monoclinic Pt5Se4 in P21/c, No. 14, (001) surface plane
functional: ML-RPBE
RPBE-calculated sulfur adsorption energy ΔE_S*: 0.45 eV